Crystal	Space group	Theory	K_0 [GPa]
triclinic Ca3V4InRh4O24	P1, triclinic	ML-DFT (r2SCAN)	87
orthorhombic Pb2ZrSe6	Pbcn, orthorhombic	ML-DFT (r2SCAN)	37.9
tetragonal BaIr2As2	I4/mmm, tetragonal	ML-DFT (r2SCAN)	93
orthorhombic V12Pt3As	Pmmm, orthorhombic	ML-DFT (r2SCAN)	211